compound & symmetry & functional & remark & estimated band gap [eV] \\
\hline
Li$_4$H$_4$SeS$_3$O$_{12}$ & P$\bar{1}$ & ML-DD-RSH-CAM & - & 8.79 \\
platinum(II) sulfide & P4$_2$/mmc & ML-DFT-HSE06 & - & 1.66 \\
LiIn$_3$As$_2$S$_2$ & P$\bar{4}$m2 & ML-QSGW & - & 1.61 \\
La3Bi9B4O24 & P6/m & ML-DFT-HSE06 & - & 3.54 \\
Cd$_3$AsI$_3$ & Pm & ML-DFT-HSE06 & - & 1.88 \\
LiZn6Sc17Te32 & P1 & ML-DFT-HSE06 & - & 1.07 \\
praseodymium metaborate & P6$_3$ & ML-G0W0 with spin-orbit coupling & 4f levels left out & 8.51 \\
Nd3Gd3TiO12 & P-1 & ML-DFT-HSE06 & 4f levels left out & 4.22 \\
RaLaMg2NiH13 & Pca21 & ML-DFT-HSE06 & - & 2.72 \\
Li$_3$GeSe$_3$ & C2/c & ML-DD-RSH-CAM with spin-orbit coupling & - & 3.45 \\
beryllium nickel mercury phosphide (BeNi$_{16}$Hg$_7$P$_{16}$) & C2/m & ML-DFT-HSE06 & - & 0.00 \\
actinium ruthenium oxide (Ac$_2$RuO$_6$) & P2$_1$/c & ML-DFT-HSE06 & - & 1.32 \\
copper niobium oxide (Cu$_3$NbO$_4$) & I23 & ML-DFT-HSE06 & - & 2.40 \\
AgAlGeSe$_4$ & I$\bar{4}$ & ML-DFT-HSE06 & - & 2.46 \\
YTh$_2$Sc$_9$Se$_3$O$_{14}$ & P2$_1$/m & ML-DFT-HSE06 & - & 0.12 \\
Mo$_6$SbS$_8$ & R$\bar{3}$ & ML-DFT-HSE06 & - & 0.00 \\